V8BaO21 [P-1], point defect Hf_V by ML-r2SCAN, against HSE06's band edges => depth of the defect's deepest level from the nearer band edge 1.07 eV
HfZr3O8 [P1], interstitial K by ML-r2SCAN, against HSE06's band edges => depth of the defect's deepest level from the nearer band edge 1.06 eV